A fitted model's guesses for known or invented materials (not first-principles results):

ML-DD-RSH-CAM predicts that antisite lithium on the zirconium sublattice (LiZr) in Li4ZrO4 in Cmcm, #63 (remark: further charges may be stable) has an E(0/-1) - E_VBM of 3.65 eV.
ML-DFT-r2SCAN gives a Mg7Si9GeN18(211) slab in I-42d, #122 (from the bulk band edges) an ionisation energy of 5.97 eV.
ML-GW (G0W0 from r²SCAN) gives LaBiSnS5 in Pnnm a predicted E_gap of 1.28 eV.
ML-HSE06+SOC predicts that a MgSe/ZnTe0.1875Se0.8125 heterostructure, coherently strained to (110)-oriented InP (remark: this method failed a lab check) has a band offset VBM(first layer) − VBM(second layer) of -1.25 eV.
ML-HSE06+SOC gives a GaP0.5625As0.4375/AlP0.3125As0.6875 heterostructure, coherently strained to (110)-oriented Ge (remark: this method failed a lab check) a band offset VBM(first layer) − VBM(second layer) of 0.50 eV.
ML-DFT-r2SCAN gives a Tl2In2CO4(001) slab in P21, #4 an E_surf of 0.21 J/m2.
ML-DFT-r2SCAN predicts that Hf2Ti2Zn3Pt in Fm-3m, #225 has a ΔHf of -0.43 eV per atom.
ML-DFT-HSE06 predicts that Rb6I3Br2Cl in C2/m, #12 has a predicted E_gap of 4.95 eV.
ML-r²SCAN+rVV10 gives I4/mmm Pt2Si(101) on Cmc21 Ag2GeS3(010) (remark: this method failed a lab check) a W_sep of 1.28 J/m2.
ML-DFT-r2SCAN predicts that Ga and Si on each other's sites in TaSiGa in P4/nmm (charge: 0) has a formation energy of a close antisite pair of 0.22 eV.
ML-DFT-r2SCAN gives a NiVMo(211) slab in Imma, #74 a work function Φ of 4.37 eV.
ML-DFT-HSE06 predicts that Mn4Sb2O9 in P3c1, #158 has an electronic dielectric constant of 4.05.